Compound  Space group  Method  Electron band mass [m₀]
CaAlON  P3m1  ML-r2SCAN  0.4
FeAl2Te4  I-4  ML-r2SCAN+rVV10  3
RbCu2I3  Pnma  ML-r2SCAN+rVV10  0.3
K2GeSeS2  C2/m  ML-r2SCAN+rVV10  0.9
Hg4PbBr6  R-3c  ML-r2SCAN+rVV10  0.7
BeIn2GeAsN5  I-4  ML-r2SCAN+rVV10  0.3
Ag3InAl2Se6  I-4  ML-r2SCAN+rVV10  0.15
Fr2PtI6  P-31m  ML-r2SCAN+rVV10  1.4